Estimates for ideal, clean interfaces

estimated r2SCAN+rVV10 run on Ni3Si(111) on Bi2Te3(0001) (remark: this method failed a lab check: work of separation) finished: work of separation = 1.3 J/m²
estimated r2SCAN+rVV10 run on ScS(100) on orthorhombic SrZrO3(010) (remark: this method failed a lab check: work of separation) finished: work of separation = 0.9 J/m²
estimated r2SCAN+rVV10 run on Pnna BiTaO4(010) on Pnna BiNbO4(100) finished: work of separation = 0.5 J/m²
estimated r2SCAN+rVV10 run on CaCd2P2(0001) on PbS(111) finished: work of separation = 0.6 J/m²
estimated r2SCAN+rVV10 run on HfGe2(010) on LaRh2(110) finished: work of separation = 3.5 J/m²
estimated r2SCAN+rVV10 run on IrO2(110) on Cr(110) finished: work of separation = 4.8 J/m²
estimated r2SCAN+rVV10 run on I4/mmm In(101) on F-43m CuI(111)B (remark: this method failed a lab check: work of separation) finished: work of separation = 0.5 J/m²
estimated r2SCAN+rVV10 run on BiF3(100) on SrSiO3(10-1) finished: work of separation = 1 J/m²
estimated r2SCAN+rVV10 run on I4/mmm Pt2Si(112) on I41/amd Mg2NF(001) (remark: this method failed a lab check: work of separation) finished: work of separation = 1.3 J/m²
estimated r2SCAN+rVV10 run on AgI(110) on Cu3TaSe4(110) finished: work of separation = 0.5 J/m²
estimated r2SCAN+rVV10 run on Ta(100) on V3B2(100) finished: work of separation = 5.3 J/m²
estimated r2SCAN+rVV10 run on Nb3Si2(100) on Zr5Te6(11-20) finished: work of separation = 2.8 J/m²
estimated r2SCAN+rVV10 run on Ca3SiO(001) on Th3Sb4(110) finished: work of separation = 1.2 J/m²
estimated r2SCAN+rVV10 run on I41/amd Sn(100) on Fm-3m Pt(100) finished: work of separation = 3.7 J/m²
estimated r2SCAN+rVV10 run on Cr3Si(100) on GdSb(100) finished: work of separation = 2.9 J/m²
estimated r2SCAN+rVV10 run on TiAl3(001) on Yb(100) finished: work of separation = 2.2 J/m²
estimated r2SCAN+rVV10 run on hexagonal Co(10-10) on LiNbO2(0001) (remark: this method failed a lab check: work of separation) finished: work of separation = 1 J/m²
estimated r2SCAN+rVV10 run on K(111) on Pt(111) finished: work of separation = 1.9 J/m²
estimated r2SCAN+rVV10 run on P4/mmm TiAl(110) on P63/mmc Mg(10-10) finished: work of separation = 1.9 J/m²
estimated r2SCAN+rVV10 run on P63/mmc Ta4AlC3(0001) on P63/mmc Ti(0001) finished: work of separation = 4.9 J/m²
estimated r2SCAN+rVV10 run on MgAu(110) on CuAu(101) finished: work of separation = 2.3 J/m²
estimated r2SCAN+rVV10 run on Li2CO3(001) (zabuyelite structure)–Al(111) interface (remark: this method failed a lab check: a work of adhesion's change between two substrates) finished: work of separation = 0.3 J/m²
estimated r2SCAN+rVV10 run on Ga2AsP(112) [zincblende (110)] on ZnAs(010) finished: work of separation = 1.2 J/m²
estimated r2SCAN+rVV10 run on YH2(111) on TmIn3(110) finished: work of separation = 1.5 J/m²